Neural-network predictions for possibly hypothetical materials.

According to ML-r2SCAN+rVV10 with HSE06 band edges, Fm-3m Cu(100) on Imma Zn2SnO4(010) [spinel (110)] (remark: this method failed a lab check) has an electron injection barrier of 0.51 eV.

According to ML-r2SCAN+rVV10 with HSE06 band edges, an orthorhombic Ni₂Si(100)/rhombohedral CaGa₂As₂(112̄0) stack (remark: this method failed a lab check) has an electron injection barrier of 0.83 eV.

At the ML-r2SCAN+rVV10 with HSE06 band edges level, a tetragonal NbP(101)/cubic ZnSe(100) stack (remark: this method failed a lab check) shows an electron injection barrier of 1.14 eV.

According to ML-r2SCAN+rVV10 with HSE06 band edges, Pm-3m LaPb3(100) on Pm-3m RbAu(110) (remark: this method failed a lab check) has an electron injection barrier of -0.22 eV.

According to ML-r2SCAN+rVV10 with HSE06 band edges, a cubic Nb₃Pt(100)/orthorhombic BaBr₂(001) stack (remark: this method failed a lab check) has an electron injection barrier of 1.47 eV.

According to ML-r2SCAN+rVV10 with HSE06 band edges, a monoclinic NbAs₂(001)/rhombohedral NaLuS₂(101̄4) stack (remark: this method failed a lab check) has an electron injection barrier of 0.81 eV.

According to ML-r2SCAN+rVV10 with HSE06 band edges, a CaF2-type NiSi₂(110)/rhombohedral MoS₂(0001) stack (remark: this method failed a lab check) has an electron injection barrier of 0.54 eV.

According to ML-r2SCAN+rVV10 with HSE06 band edges, a ζ-Fe2N-type V₂C(111)/thortveitite-type In₂Si₂O₇(010) stack (remark: this method failed a lab check) has an electron injection barrier of 0.55 eV.

According to ML-r2SCAN+rVV10 with HSE06 band edges, P63/mmc Hf(0001) on P-421m AgYTe2(001) (remark: this method failed a lab check) has an electron injection barrier of 0.33 eV.

According to ML-r2SCAN+rVV10 with HSE06 band edges, a MgCu2-type ScNi₂(100)/cubic La₂O₃(110) stack (remark: this method failed a lab check) has an electron injection barrier of 0.91 eV.

According to ML-r2SCAN+rVV10 with HSE06 band edges, Fm-3m DyH2(111) on Fm-3m MgO(100) (remark: this method failed a lab check; 4f levels left out) has an electron injection barrier of 2.50 eV.

At the ML-r2SCAN+rVV10 with HSE06 band edges level, a face-centered cubic Al(111)/tetragonal SrMoO₄(112) stack (remark: this method failed a lab check) shows an electron injection barrier of 0.48 eV.

According to ML-r2SCAN+rVV10 with HSE06 band edges, a tetragonal Mo₂B(001)/triclinic In₄Sn₃O₁₂(100) stack, coincidence cell 2 (remark: this method failed a lab check) has an electron injection barrier of -0.70 eV.

At the ML-r2SCAN+rVV10 with HSE06 band edges level, a tetragonal Ta₂Si(101)/pyrochlore La₂Sn₂O₇(100) stack (remark: this method failed a lab check) shows an electron injection barrier of 0.38 eV.

At the ML-r2SCAN+rVV10 with HSE06 band edges level, a hexagonal Hf(101̄0)/hexagonal BeO(101̄0) stack (remark: this method failed a lab check) shows an electron injection barrier of 4.47 eV.

According to ML-r2SCAN+rVV10 with HSE06 band edges, a tetragonal MoSi₂(110)/rhombohedral MgCO₃(101̄4) stack (remark: this method failed a lab check) has an electron injection barrier of 2.26 eV.